Estimates, from a fitted model

# ML-estimated band gap [eV]; ML-estimated shear modulus [GPa]; ML-estimated highest Raman-active frequency [THz]
Eu$_3$NdO$_6$ = 3.77, 57, 17
TmIn$_3$As$_4$ = 0.55, 26.1, 6.9
LuCoSBr$_2$ = 2.06, 14.8, 11
Sr$_{14}$ScGe$_2$C$_3$N$_{17}$ = 2.48, 30.7, 44
Cs2S0.99Se0.01 = 3.25, 6.5, 5.0
Na0.1K2.9CrC6N6 = 3.75, 8.8, 63
Nd2Sc2Nb4Ag2O17 = 3.32, 58, 25
K$_2$Nb$_{0.9}$Ta$_{0.1}$CuSe$_4$ = 2.19, 9.0, 9.6
NaPS$_3$ [No. 57] = 2.85, 8.2, 18
K$_{0.02}$Rb$_{0.98}$Cl = 8.28, 7.6, 3.8
Mn4Ni2Te3MoSe9 = 0.69, 21.1, 8.1
Al$_{0.7}$Ga$_{0.3}$Sb = 1.33, 31.4, 10.0
MgH$_4$Br$_2$O$_2$ = 6.26, 11.9, 83
Rb0.96Cs0.04CaSb = 1.58, 10.8, 6.0
Cs$_{1.96}$Cu$_{0.04}$HgSe$_2$ = 2.58, 7.0, 6.9
N$_3$VZr = 1.49, 78, 25
Rb$_6$PCl$_3$O$_4$ = 5.00, 10.0, 25
YMnPO = 0.88, 40.2, 15
Ti$_{0.9688}$P$_{0.0312}$O$_2$ = 3.24, 89, 26
Ca$_3$CrN$_4$ = 1.73, 44.0, 27
Ni0.85Co0.15SeO4 = 3.64, 39.2, 28
Ca0.1Sr0.9WO4 [I41/a] = 4.97, 34.5, 27
P$_3$IO$_4$ = 3.59, 10.8, 34
PdSO [No. 61] = 1.17, 25.1, 21